| crystal | symmetry | theory | estimated band gap [eV] |
|---|---|---|---|
| ThZn12Si6Sn7O40 | R3 | ML-HSEsol | 4.1 |
| Ag₃Bi₃PtO₈ | I-4m2 | ML-HSE06 | 1.7 |
| Be₆SiO₈ | I-42m | ML-HSE06 | 8.7 |
| ordered Hg₀.₇₅Zn₀.₂₅Te | Pmn2₁ | ML-GW (G₀W₀@HSE06) | 0.6 |
| Sb₂TeS₂O₂ | P1 | ML-HSE06 | 1.4 |
| Ca₈AuBi₅ | I-4 | ML-HSE06 | 0.8 |
| CsBiP₄O₁₂ | P2₁/c | ML-HSE06 | 6.5 |
| Co2GePt6 | Fmmm | ML-HSE06 | 0.0 |
| YIn₂VO₄ | Pmn2₁ | ML-HSE06 | 0.0 |
| Zr3Ti3Ge2Si | P-62m | ML-HSE06 | 0.0 |
| Pt₂TaPdH₆ | Fm-3m | ML-HSE06 | 0.0 |
| Ba3(PO4)2 | R-3m | ML-HSE06 | 7.1 |
| Sn₂Hf₆BCl₁₇ | I4/m | ML-HSE06 | 1.9 |
| BaPbTi₂Se₂S₄ | Pmn2₁ | ML-HSEsol | 1.0 |
| RbLiTiF₆ | P312 | ML-HSE06 | 7.3 |
| Cs₂Au₄Zn₃ | Ibam | ML-HSE06 | 0.0 |
| Ta₂PdSe₇ | C2/m | ML-HSE06 | 0.0 |
| CsTl3P4Cl16 | P-1 | ML-HSE06 | 4.3 |
| Sr₂MgC₆O₆P₆ | R-3 | ML-HSE06 | 4.3 |
| Tl3AgU2Se6 | P-1 | ML-HSE06 | 1.5 |
| BiRu₂Te₂ | P6₃/mmc | ML-HSE06 | 0.0 |
| Li₃MgYSiN₄ | C2/m | ML-DD-r2SCANH with spin-orbit coupling | 4.2 |
| PdSi₃Ag₃Se | F222 | ML-HSE06 | 0.0 |
| YInTe3 | R3m | ML-HSE06 with spin-orbit coupling | 0.8 |
| CsKZrS₃ | C2/c | ML-HSE06 | 3.0 |
| KCoCl₆·2H₂O | P2₁/c | ML-HSE06 | 1.8 |
| Rb2Na4SeTe2 | P-3m1 | ML-HSE06 | 2.6 |
| ZrRhZnIn | F-43m | ML-HSE06 | 0.0 |
| K₂CeY₂S₆ | C2/m | ML-HSE06 | 2.5 |
| Ti₂TaSe₆ | C2/m | ML-HSE06 | 0.0 |
| Ba₃Mn₂Si₂Te | P2₁/m | ML-DD-r2SCANH with spin-orbit coupling | 0.7 |
| CeAuAsO | P4/nmm | ML-HSE06 | 0.0 |